# Surrogate-model predictions (not calculations)

the BiYO3/SrSnO3 heterojunction, strained to BiYO3 (001) was studied in an ML model of a dielectric-dependent hybrid + SOC (remark: this method failed a lab check), where its VBM of BiYO3 relative to SrSnO3 equals 1.46 eV.

a MgSbO2Cl(110) slab in Cmcm, no. 63 was studied in ML-r2SCAN, where its surface formation energy equals 0.55 J/m2.

Within ML-r2SCAN+rVV10, a FeNbSe3(100) slab in P21/m, no. 11 is found to have a surface formation energy of 0.17 J/m2.

Within ML-r2SCAN, tin in palladium at 600 K is found to have a free energy of grain boundary segregation of -0.24 eV.

amorphous 82.9HfO2–7.3SiO2–3.6Ta2O5–6.2TeO2 (mol%) was studied in ML-r2SCAN+rVV10 (remark: a learned potential made the glass), where its E_form equals -3.46 eV/atom.

Mo3Ca/amorphous ZrO2 was studied in ML-r2SCAN (remark: a learned potential made the glass), where its ideal work of separation with unrelaxed surfaces equals 2.91 J/m2.

LaOS(201) (Cmce) deposited on Cu2ZnSnSe4(001) (I-4), lattice match 2 was studied in ML-r2SCAN+rVV10 with HSE06 band edges, where its VBM of LaOS relative to Cu2ZnSnSe4 equals -0.25 eV.

The point defect In_{Sn} in SnO2 in Pbcn, no. 60 was studied in ML-r2SCAN with HSE06 band edges (remark: further charges may be stable), where its transition level ε(0/+1) measured from the VBM equals 0.52 eV.